Estimates for ideal, clean interfaces

[ML-r2SCAN+rVV10] hexagonal Mn5Ge3(10-10) grown on cubic LuRh2(110): separation work = 3.72 J m⁻²